Y2Ag3BiPbS7 (#161) | ML-HSE06 with spin-orbit coupling where it matters, averaged at 300 K, over all directions | HSE06 mean hole effective mass mh*: 0.37 m_e
BaHfN2 (#129) | ML-HSE06 with spin-orbit coupling where it matters, averaged at 300 K, over all directions | HSE06 mean hole effective mass mh*: 0.77 m_e
Rb2Ca2O3 (#14) | ML-DFT (r2SCAN) | hole eff. mass: 9.6 m_e
Tl3Y2CoTe6 (#12) | ML-r2SCAN+rVV10 | hole eff. mass: 0.306 m_e